Machine-learning estimates, not calculations

SiC in P63mc, Cd(Si) diffusing via V(Si) with charge -1, 4H
functional: surrogate r2SCAN
long-range migration barrier: 3.81 eV

aluminium arsenide, vanadium hopping between interstitial positions, singly negative
functional: surrogate hybrid DFT (HSE06)
migration barrier: 1.33 eV